Q: What does ML-r2SCAN with HSE06's shift give for Hf₀.₇₃Al₀.₂₇O₀.₆₅₈N₀.₈₀₅ glass (remark: a learned potential made the glass; this method failed a lab check)?
A: The n(633 nm) is 2.39.

Q: What does ML-r2SCAN with HSE06's shift give for 61.5ZnO-10.1Ga₂O₃-20.1SiO₂-8.3In₂O₃ glass (mol%) (remark: a learned potential made the glass; this method failed a lab check)?
A: The n(633 nm) is 1.88.

Task: estimate the ML-r2SCAN with HSE06's shift result for 52.9La₂O₃-34.7SiO₂-12.4Sc₂O₃ glass (mol%) (remark: a learned potential made the glass; this method failed a lab check).
Answer: n(633 nm) 1.97

Task: estimate the ML-r2SCAN with HSE06's shift result for B₀.₉₂Lu₀.₀₈O₀.₆N₀.₆ glass (remark: a learned potential made the glass; this method failed a lab check).
Answer: n(633 nm) 1.75

Task: estimate the ML-r2SCAN with HSE06's shift result for amorphous Te62Al34Ti4 oxide (remark: a learned potential made the glass; this method failed a lab check).
Answer: n(633 nm) 2.00

Q: What does ML-r2SCAN with HSE06's shift give for amorphous Zn82Hf18 oxide (remark: a learned potential made the glass; this method failed a lab check)?
A: The n(633 nm) is 2.03.

Q: What does ML-r2SCAN with HSE06's shift give for 66.3SiO₂-11.2Al₂O₃-15.4SrO-7.1B₂O₃ glass (mol%) (remark: a learned potential made the glass; this method failed a lab check)?
A: The n(633 nm) is 1.53.

Task: estimate the ML-r2SCAN with HSE06's shift result for 62.1HfO₂-24.2Ta₂O₅-13.7SiO₂ glass (mol%) (remark: a learned potential made the glass; this method failed a lab check).
Answer: n(633 nm) 2.03

Q: What does ML-r2SCAN with HSE06's shift give for 69.5In₂O₃-18.6TiO₂-11.9SnO₂ glass (mol%) (remark: a learned potential made the glass; this method failed a lab check)?
A: The n(633 nm) is 2.14.

Q: What does ML-r2SCAN with HSE06's shift give for 43.4GeO₂-42.3MgO-14.3Ga₂O₃ glass (mol%) (remark: a learned potential made the glass; this method failed a lab check)?
A: The n(633 nm) is 1.77.

Q: What does ML-r2SCAN with HSE06's shift give for amorphous Hf79N21 oxide (remark: a learned potential made the glass; this method failed a lab check)?
A: The n(633 nm) is 2.09.

Task: estimate the ML-r2SCAN with HSE06's shift result for amorphous S48Mg31Si21 oxide (remark: a learned potential made the glass; this method failed a lab check).
Answer: n(633 nm) 1.55

Task: estimate the ML-r2SCAN with HSE06's shift result for Si₀.₈₁Ga₀.₁₉O₁.₄₃₃N₀.₃₁₅ glass (remark: a learned potential made the glass; this method failed a lab check).
Answer: n(633 nm) 1.62

Q: What does ML-r2SCAN with HSE06's shift give for amorphous Si42Al33Y19B6 oxynitride with 49% N (remark: a learned potential made the glass; this method failed a lab check)?
A: The n(633 nm) is 1.90.

Task: estimate the ML-r2SCAN with HSE06's shift result for Si₀.₆₇B₀.₂₁Al₀.₁₂O₀.₆₆₅N₀.₇₈ glass (remark: a learned potential made the glass; this method failed a lab check).
Answer: n(633 nm) 1.78

Task: estimate the ML-r2SCAN with HSE06's shift result for 37.9In₂O₃-37.2WO₃-24.8ZnO glass (mol%) (remark: a learned potential made the glass; this method failed a lab check).
Answer: n(633 nm) 2.06

Q: What does ML-r2SCAN with HSE06's shift give for 29.2Ta₂O₅-52.8BaO-9.7Bi₂O₃-8.3TiO₂ glass (mol%) (remark: a learned potential made the glass; this method failed a lab check)?
A: The n(633 nm) is 1.98.

Q: What does ML-r2SCAN with HSE06's shift give for 94.7SiO₂-5.3Ta₂O₅ glass (mol%) (remark: a learned potential made the glass; this method failed a lab check)?
A: The n(633 nm) is 1.52.

Q: What does ML-r2SCAN with HSE06's shift give for amorphous Fe59H41 oxynitride with 42% N (remark: a learned potential made the glass; this method failed a lab check)?
A: The n(633 nm) is 2.15.

Q: What does ML-r2SCAN with HSE06's shift give for amorphous Al79Bi21 oxide (remark: a learned potential made the glass; this method failed a lab check)?
A: The n(633 nm) is 1.89.

Q: What does ML-r2SCAN with HSE06's shift give for 60SiO₂-25Na₂O-15ZrO₂ glass (mol%) (remark: a learned potential made the glass; this method failed a lab check)?
A: The n(633 nm) is 1.58.

Task: estimate the ML-r2SCAN with HSE06's shift result for amorphous Si58Ge16Co15Al11 oxide (remark: a learned potential made the glass; this method failed a lab check).
Answer: n(633 nm) 1.56

Q: What does ML-r2SCAN with HSE06's shift give for 84.4WO₃-15.6Ta₂O₅ glass (mol%) (remark: a learned potential made the glass; this method failed a lab check)?
A: The n(633 nm) is 1.94.

Q: What does ML-r2SCAN with HSE06's shift give for 60Nb₂O₅-40Al₂O₃ glass (mol%) (remark: a learned potential made the glass; this method failed a lab check)?
A: The n(633 nm) is 1.99.

Q: What does ML-r2SCAN with HSE06's shift give for amorphous Si59Ti27Ba14 oxide (remark: a learned potential made the glass; this method failed a lab check)?
A: The n(633 nm) is 1.72.

Task: estimate the ML-r2SCAN with HSE06's shift result for amorphous Zr54Al27B19 oxide (remark: a learned potential made the glass; this method failed a lab check).
Answer: n(633 nm) 1.98

Q: What does ML-r2SCAN with HSE06's shift give for amorphous Si64C17H10N9 at 2.433 g/cm³ (remark: a learned potential made the glass; this method failed a lab check)?
A: The n(633 nm) is 3.5.

Q: What does ML-r2SCAN with HSE06's shift give for 48.3Al₂O₃-18.3Sc₂O₃-25HfO₂-8.3SiO₂ glass (mol%) (remark: a learned potential made the glass; this method failed a lab check)?
A: The n(633 nm) is 1.83.

Task: estimate the ML-r2SCAN with HSE06's shift result for 65.6ZnO-30.2SiO₂-4.2In₂O₃ glass (mol%) (remark: a learned potential made the glass; this method failed a lab check).
Answer: n(633 nm) 1.81

Task: estimate the ML-r2SCAN with HSE06's shift result for amorphous Ti42Te32Y26 oxide (remark: a learned potential made the glass; this method failed a lab check).
Answer: n(633 nm) 2.19

Q: What does ML-r2SCAN with HSE06's shift give for amorphous Si33Y29Nb27Zr11 oxynitride with 45% N (remark: a learned potential made the glass; this method failed a lab check)?
A: The n(633 nm) is 2.26.

Task: estimate the ML-r2SCAN with HSE06's shift result for amorphous Al79Ta12La9 oxide (remark: a learned potential made the glass; this method failed a lab check).
Answer: n(633 nm) 1.79